Machine-learning estimates, not calculations

Calculations on Zn on interstitial sites in charge state +2 in ZrO2 in P42/nmc (tetragonal) with ML-r2SCAN yield a diffusion barrier of 1.68 eV.

With ML-estimated r2SCAN, we obtain for the +1 state of Ru on interstitial sites in SiC (3C) a migration barrier of 2.15 eV.

Calculations on Au_i in charge state +1 in ZnSe (zinc-blende) with estimated r2SCAN yield a long-range migration barrier of 0.42 eV.

Calculations on the +2 state of interstitially diffusing Co in C (diamond-cubic) with estimated r2SCAN yield a diffusion barrier of 1.09 eV.

Calculations on the Ge interstitial in charge state +2 in LiTaO3 (rhombohedral) with ML-predicted r2SCAN yield a migration energy of 1.49 eV.

Calculations on migration of the vanadium interstitial in bixbyite O₃Y₂ (net charge +5) with ML-predicted r²SCAN yield a migration barrier of 1.88 eV.

With ML-r2SCAN, we obtain for the interstitial Zr atom in the +4 charge state in BeO (wurtzite) a migration enthalpy of 2.77 eV.

Calculations on Ca in interstitial configuration, q = +2 in YF3 (orthorhombic) with estimated r2SCAN yield a long-range migration barrier of 1.57 eV.

With ML-r2SCAN, we obtain for He interstitial with charge 0 in InP in F-43m (zinc-blende) a long-range migration barrier of 0.8 eV.

Calculations on the interstitial Ta atom carrying total charge +5 in Y3Al5O12 (garnet) with surrogate r2SCAN yield a rate-limiting migration barrier of 1.86 eV.

With ML-predicted r2SCAN, we obtain for Zr in interstitial configuration carrying total charge +2 in ZnS in F-43m (zinc-blende) a migration enthalpy of 1.35 eV.

Calculations on Se on Te moving with a neighbouring V_Te with charge 0 in CdTe in F-43m (zinc-blende) with ML-estimated r2SCAN yield a hopping barrier for long-range diffusion of 1.64 eV.

Calculations on interstitially diffusing Ag, q = 0 in wurtzite AlN with surrogate HSE06 yield a diffusion barrier of 0.69 eV.